A fitted model's guesses for materials that may not exist

NaBaB5O9 (space group P21/c), B on Na's site by ML-DFT-HSE06 (remark: further charges may be stable) → trap level E_t − E_v (+1/0) 4.59 eV